We used a machine-learned model to estimate what the named method would give for every value below; these are not calculations or measurements. Some random noise has been added.

As for the cobalt–indium complex (Co_i–In_Zr) in monoclinic zirconium(IV) oxide, the binding energy for neutral defects (positive if bound) with surrogate HSE06 comes out at 4.5 eV.
Result for substitutional Br neighboring substitutional Zr in α-germanium, surrogate HSE06 level, pair binding energy for neutral pair from neutral constituents (energy cost of separating the pair): 2.8 eV.
Using surrogate r2SCAN+rVV10, we find that the relaxed separation energy per unit area for a film of In(101) on tetragonal zirconia-type ZrO₂(101) with 6.2e14 atoms/cm² of Al at the interface (remark: this method failed a lab check: a work of adhesion's change between two substrates) is 1.04 J/m^2.
Estimated capture energy (drop in energy on adding one neutral interstitial to the neutral cluster) for an interstitial Au atom held at the vacancy-centred Mg4V cluster in α-germanium (surrogate HSE06): 3.80 eV.
Our surrogate r²SCAN estimate of the energy of segregation (dopant at the optimal interface site minus dopant in the semiconductor) for an extra Cu atom between lattice sites at the interface between BaSi and Si(001) (remark: an idealized interface) is -1.17 eV.
In the case of the Pt-Nb pair (Pt_{Ge}–Nb_{i}) in diamond-cubic germanium (Fd-3m), the pairing energy (neutral pair from neutral constituents, positive means attraction) from surrogate HSE06 is about 1.21 eV.
